A fitted model's guesses for materials that may not exist (not calculations):

Formula & Symmetry & Case & Functional & Remark & Result \\
\hline
calcium stannate(20$\bar{1}$) & Cm, no. 8 & from the bulk band edges & ML-r2SCAN & - & electron affinity 3.31 eV \\
Cu3GaAl2Se6 & C2 & Fe on Cu's site, in the growth that favours it most & ML-r2SCAN with HSE06 band edges & further charges may be stable & defect formation energy of the -1 charge state for E$_F$ at the valence band edge 3.07 eV \\
SrTa$_3$TiAlOs$_2$ & Pnma, no. 62 & - & ML-r2SCAN & - & single-crystal elastic constant C33 138 GPa \\
Zr$_2$TaCo$_2$ & I4/mmm, no. 139 & - & ML-revTPSS & - & magnetic polarization J 0.025 T \\